# Approximate values from a learned model for real and hypothetical materials (not first-principles results)

[ML-DFT-r2SCAN] Rh contact to SiGe (001): interfacial energy σ = -3.2 J/m^2